* Hf2H3Zn2 (C2/m): ML-r2SCAN meta-GGA characteristic Debye temperature Θ 345 K
* Ba<sub>2</sub>PdAl (R3m, rhombohedral): ML-r2SCAN meta-GGA crystal density 4.2 g cm⁻³